Approximate values: calculated results with some random noise added.

Entry for Al migration by the interstitial mechanism in HfO2 (Pca21, polar orthorhombic, charge +3) (remark: 1 of the search's elastic bands or relaxations gave no result, which could hide a lower path): approximate r2SCAN upper bound on the migration barrier (within the (0 1 0) plane) = 2.61 eV.
With approximate r2SCAN, the upper bound on the migration barrier (in all three dimensions) for interstitial H (Hᵢ) diffusion in θ-Al₂O₃ (C2/m, #12, +1 charge state) is 1.58 eV.
For Ti-vacancy-assisted migration of Ti-site Pt in C54 TiSi₂ (Fddd, #70), the approximate r2SCAN upper bound on the migration barrier (in all three dimensions) is 4.92 eV.
Modelling interstitial B (Bᵢ) diffusion in bulk 2H-MoS₂ (P6₃/mmc, #194, +1 charge state) with approximate r2SCAN, one finds that the upper bound on the migration barrier (in all three dimensions) is about 1.0 eV.
Within approximate r2SCAN, the upper bound on the migration barrier (in all three dimensions) for Cu migration by the interstitial mechanism in BeO (P63mc, wurtzite, charge +1) comes to about 1.0 eV.
The approximate r2SCAN result for the upper bound on the migration barrier (in all three dimensions) of interstitial Pt (Ptᵢ) diffusion in α-quartz SiO₂ (P3₂21, #154, +2 charge state) is about 1.79 eV.
The approximate r2SCAN upper bound on the migration barrier (in all three dimensions) for interstitial Ar (Arᵢ) diffusion in zircon-type ZrSiO₄ (I4₁/amd, #141, neutral) (remark: In r2SCAN a form with the displaced host atom further from the guest, or the host further rearranged, lies up to 0.2 eV below the lowest compact form) is about 2.12 eV.
